Approximate values: calculated results with some random noise added.

Modelling As for Ge in the film (site 5, with 5 Ti, 1 Ge and 1 Si as neighbours) at a contact of amorphous Ti0.33(Si,Ge)0.67 on Si0.5Ge0.5, sample 2 with approximate HSE06 with spin–orbit coupling, one finds that the electron Schottky barrier shift Δφ_Bn is about 0.03 eV.
With the approximate DFT-HSE06 functional, the (+2/+1) level's depth below the conduction band minimum for the Sr–Zr complex (Sr(Hf)–Zr(Hf)) in monoclinic hafnium(IV) oxide (No. 14) (remark: the host may rearrange around Sr_Hf–Zr_Hf(+2); the host may rearrange around Sr_Hf–Zr_Hf(+1)) works out to 5.5 eV.
When Be substituting for Si at the interface between GaP and the Si(001) substrate (0.84×10¹⁴ atoms/cm²) is treated with approximate DFT-r2SCAN, the segregation energy from bulk Si is about -1.41 eV.
The approximate r2SCAN+rVV10 data give the work of interfacial separation per unit area for a K (110)/fluorite-structured BaF₂ (111) stack (remark: this method failed a lab check: a work of adhesion's change between two substrates) as about 0.08 J/m2.
Evaluating the activation energy of diffusion for the Cr–vacancy pair moving on the Ir sublattice in fcc iridium with approximate DFT-r2SCAN gives 4.90 eV.
